{"formula": "TaC on AlN(10-10)", "xc": "ML-r2SCAN with HSE06 band edges", "remark": "this method failed a lab check", "Ec − EF at the interface [eV]": 2.56}
{"formula": "Nb3Ga deposited on SiGe(100)", "xc": "ML-r2SCAN with HSE06 band edges", "remark": "this method failed a lab check", "Ec − EF at the interface [eV]": 0.51}
{"formula": "Yb3Si5 on SiGe(001)", "xc": "ML-r2SCAN with HSE06 band edges", "remark": "this method failed a lab check", "Ec − EF at the interface [eV]": 0.36}
{"formula": "Sc2Sb on diamond(111)", "xc": "ML-r2SCAN with HSE06 band edges", "remark": "this method failed a lab check", "Ec − EF at the interface [eV]": 4.01}
{"formula": "NiAs deposited on InGaAs2(110)", "xc": "ML-r2SCAN with HSE06 band edges", "remark": "this method failed a lab check", "Ec − EF at the interface [eV]": -0.02}
{"formula": "PtTe2 deposited on InGaP2(110)", "xc": "ML-r2SCAN with HSE06 band edges", "remark": "this method failed a lab check", "Ec − EF at the interface [eV]": 0.99}
{"formula": "LaPb3 on AlGaN2(000-1)", "xc": "ML-r2SCAN with HSE06 band edges", "remark": "this method failed a lab check", "Ec − EF at the interface [eV]": 2.38}
{"formula": "Ti2Ga deposited on H-terminated diamond(100)", "xc": "ML-r2SCAN with HSE06 band edges", "remark": "this method failed a lab check", "Ec − EF at the interface [eV]": 4.91}
{"formula": "LaSn3 deposited on BeTe(001)", "xc": "ML-r2SCAN with HSE06 band edges", "remark": "this method failed a lab check", "Ec − EF at the interface [eV]": 1.54}
{"formula": "ScNi2 deposited on Si(100), with interfacial S", "xc": "ML-r2SCAN with HSE06 band edges", "remark": "this method failed a lab check", "Ec − EF at the interface [eV]": 0.32}
{"formula": "IrO2 deposited on Ga2AsSb(110)", "xc": "ML-r2SCAN with HSE06 band edges", "remark": "this method failed a lab check", "Ec − EF at the interface [eV]": 0.27}
{"formula": "CuTe deposited on Si(100), with interfacial La", "xc": "ML-r2SCAN with HSE06 band edges", "remark": "this method failed a lab check", "Ec − EF at the interface [eV]": 0.23}
{"formula": "PdGe deposited on ZnS(001)", "xc": "ML-r2SCAN with HSE06 band edges", "remark": "this method failed a lab check", "Ec − EF at the interface [eV]": 1.62}
{"formula": "TiP deposited on AlN(0001)", "xc": "ML-r2SCAN with HSE06 band edges", "remark": "this method failed a lab check", "Ec − EF at the interface [eV]": 2.70}
{"formula": "Zr3Si2 deposited on InGaAs2(110)", "xc": "ML-r2SCAN with HSE06 band edges", "remark": "this method failed a lab check", "Ec − EF at the interface [eV]": -0.11}
{"formula": "ScAs deposited on 4H-SiC(000-1)", "xc": "ML-r2SCAN with HSE06 band edges", "remark": "this method failed a lab check", "Ec − EF at the interface [eV]": 2.25}
{"formula": "TiNi2Ga on AlN(10-10)", "xc": "ML-r2SCAN with HSE06 band edges", "remark": "this method failed a lab check", "Ec − EF at the interface [eV]": 2.59}
{"formula": "ScSb deposited on AlN(0001)", "xc": "ML-r2SCAN with HSE06 band edges", "remark": "this method failed a lab check", "Ec − EF at the interface [eV]": 2.41}
{"formula": "Ga deposited on diamond(110)", "xc": "ML-r2SCAN with HSE06 band edges", "remark": "this method failed a lab check", "Ec − EF at the interface [eV]": 4.32}
{"formula": "Ti3AlC2 deposited on InGaP2(001)", "xc": "ML-r2SCAN with HSE06 band edges", "remark": "this method failed a lab check", "Ec − EF at the interface [eV]": 0.61}
{"formula": "NbCr2 deposited on Si(100)", "xc": "ML-r2SCAN with HSE06 band edges", "remark": "this method failed a lab check", "Ec − EF at the interface [eV]": 0.45}
{"formula": "ScP deposited on Ge(111)", "xc": "ML-r2SCAN with HSE06 band edges", "remark": "this method failed a lab check", "Ec − EF at the interface [eV]": 0.36}
{"formula": "VPt deposited on InGaAs2(001)", "xc": "ML-r2SCAN with HSE06 band edges", "remark": "this method failed a lab check", "Ec − EF at the interface [eV]": 0.02}
{"formula": "MgGa2 deposited on β-Ga2O3(-201)", "xc": "ML-r2SCAN with HSE06 band edges", "remark": "this method failed a lab check", "Ec − EF at the interface [eV]": -0.18}
{"formula": "VNi2Ga deposited on GaP(110)", "xc": "ML-r2SCAN with HSE06 band edges", "remark": "this method failed a lab check", "Ec − EF at the interface [eV]": 1.16}
{"formula": "Cu2Sb on BAs(001)", "xc": "ML-r2SCAN with HSE06 band edges", "remark": "this method failed a lab check", "Ec − EF at the interface [eV]": 1.33}
{"formula": "NbS on AlN(000-1)", "xc": "ML-r2SCAN with HSE06 band edges", "remark": "this method failed a lab check", "Ec − EF at the interface [eV]": 2.85}
{"formula": "Sc5Sn3 on SiGe(110)", "xc": "ML-r2SCAN with HSE06 band edges", "remark": "this method failed a lab check", "Ec − EF at the interface [eV]": 0.50}
{"formula": "WRh3 deposited on AlN(0001)", "xc": "ML-r2SCAN with HSE06 band edges", "remark": "this method failed a lab check", "Ec − EF at the interface [eV]": 3.25}
{"formula": "PdGa5 deposited on Si(111)", "xc": "ML-r2SCAN with HSE06 band edges", "remark": "this method failed a lab check", "Ec − EF at the interface [eV]": 0.72}
{"formula": "TiNi2Ga deposited on AlN(000-1)", "xc": "ML-r2SCAN with HSE06 band edges", "remark": "this method failed a lab check", "Ec − EF at the interface [eV]": 2.24}
{"formula": "Ni2Ga3 deposited on InP(100)", "xc": "ML-r2SCAN with HSE06 band edges", "remark": "this method failed a lab check", "Ec − EF at the interface [eV]": 0.36}